Machine-learning estimates, not calculations

Compound	Functional	Remark	Result
La2O2Te(101)/YPO4(100) interface	ML-r2SCAN+rVV10	-	interface separation energy 0.63 J m-2
RbTmO2(0001)/ZnTe(110) interface	ML-r2SCAN+rVV10	-	interface separation energy 0.24 J m-2
LaZn(100)/ScPtSb(110) interface	ML-r2SCAN+rVV10	this method failed a lab check: work of separation	interface separation energy 2.31 J m-2
Al(111) on TiSi(210) (FeB structure)	ML-r2SCAN+rVV10	this method has passed no lab check, and failed one on pairs that react	work of interfacial separation per unit area 2.11 J m-2
Fm-3m CaS(100) on R3m GeTe(11-20)	ML-r2SCAN+rVV10	-	interface separation energy 0.36 J m-2
NdScO3(101)/Sr3Ti2O7(001) interface	ML-r2SCAN+rVV10	-	interface separation energy 1.89 J m-2
LiGa(111)/LuIr2(100) interface	ML-r2SCAN+rVV10	-	interface separation energy 2.85 J m-2
Pm-3m LaMg(110) on P63/mcm Zr5Al3C(10-10)	ML-r2SCAN+rVV10	-	interface separation energy 2.27 J m-2